About these data: all values are estimated by a machine-learned model of the named method and are neither calculated nor measured. Some random noise has been added.

Q: What is the estimated r2SCAN meta-GGA dopant segregation energy (best interface site relative to the semiconductor interior, negative if the interface is preferred) for an extra tungsten atom between lattice sites sitting between the TaSi2 film and the SiGe(110) surface (remark: an idealized interface)? A: -3.3 eV.
Going by estimated r2SCAN meta-GGA, the segregation energy (minimum dopant energy over interface sites minus its energy within the semiconductor) for an interface between NiSi and Ge(111) containing an interstitial oxygen atom (remark: an idealized interface) should be about -0.5 eV.
For substitutional tin on the Si site at the interface of Si(001) with an overlayer of Tb2O3 (remark: an idealized interface; a learned potential made the glass), the estimated r2SCAN meta-GGA segregation energy (negative when the best interface site is more stable than a site inside the semiconductor) is 0.17 eV.
If estimated r2SCAN meta-GGA is used for the B_Ge substitutional defect at an interface site in the Ca5Si3 (relaxed from COD 1525743)/Ge(111) stack (remark: an idealized interface), the resulting best-site segregation energy (interface minus semiconductor interior) is -0.2 eV.
In the case of substitutional nitrogen on the Si site at the interface that Si(001) forms with YIr (remark: an idealized interface), the best-site segregation energy from estimated r2SCAN meta-GGA is -2.1 eV.
The estimated r2SCAN meta-GGA prediction for the energy of segregation (dopant at the optimal interface site minus dopant in the semiconductor) of silver at an interstitial site at an interface site in the V5Si3/SiGe(001) stack (remark: an idealized interface) is -2.00 eV.
The estimated r2SCAN meta-GGA data give the segregation energy (best interface site versus semiconductor bulk, negative values favour pile-up) for the GdSi/SiGe(110) interface with an interstitial iron atom (remark: an idealized interface) as -3.1 eV.
Note on beryllium at a site normally held by Si at the plane of contact between La2Ni3 and Si(110) (remark: an idealized interface): dopant segregation energy with estimated r2SCAN meta-GGA is -2.04 eV.
Entry for the Cl_i defect where Hf3Si2 meets Si(111) (remark: an idealized interface): estimated r2SCAN meta-GGA segregation energy per atom (most stable interface position minus a position inside the semiconductor) = -2.71 eV.
We report the estimated r2SCAN meta-GGA dopant segregation energy for the PdSi (MnP type)/Ge(111) heterointerface hosting one nickel atom in an interstitial position (remark: an idealized interface) as about -1.58 eV.
Question: For one antimony atom in place of a host Si atom at an interface site in the Mg2La (relaxed from COD 2206344)/Si(111) stack (remark: an idealized interface), what is the segregation energy (best interface site versus semiconductor bulk, negative values favour pile-up) in estimated r2SCAN meta-GGA? Answer: -1.4 eV.
Estimated r2SCAN meta-GGA | the ZrNi2Ga/SiGe(001) heterointerface hosting an extra nickel atom between lattice sites (remark: an idealized interface) | minimum segregation energy (interface minus semiconductor interior, at the most favourable site) | -2.1 eV
At the estimated r2SCAN meta-GGA level, the segregation energy (dopant energy at the best interface site minus that inside the semiconductor) for sodium at an interstitial site at the buried interface of Os-covered Si(110) (remark: an idealized interface) is -1.8 eV.
The interfacial segregation energy obtained with estimated r2SCAN meta-GGA for the PtGe/Si(111) heterointerface hosting an interstitial boron atom (remark: an idealized interface) is about -2.4 eV.
With exchange and correlation described by estimated r2SCAN meta-GGA, the best-site segregation energy for the P_Si substitutional defect at the interface of Zn on Si(110) (remark: an idealized interface) is -1.26 eV.
The predicted dopant segregation energy (best interface site relative to the semiconductor interior, negative if the interface is preferred) for the Ag_i defect where Al0.6Si0.4O1.7 meets Si(001) (remark: an idealized interface; a learned potential made the glass), using estimated r2SCAN meta-GGA, is -1.6 eV.
Estimated r2SCAN meta-GGA best-site segregation energy (interface minus semiconductor interior) for a single molybdenum interstitial at the interface of ScGe on Si(110) (remark: an idealized interface): about -1.9 eV.
For antimony occupying one Si site located at the Si(111)/NbAu2 (relaxed from COD 1510446) boundary (remark: an idealized interface), estimated r2SCAN meta-GGA gives the segregation energy as -0.66 eV.
